LiCl (100) with a ZrRu (110) overlayer by ML-r2SCAN+rVV10 (remark: this method failed a lab check) -> work of separation 0.60 J m-2
I41/amd TbPO4(110) on I4/mmm Sm2O2Te(102) by ML-r2SCAN+rVV10 (remark: this method failed a lab check) -> work of separation 0.86 J m-2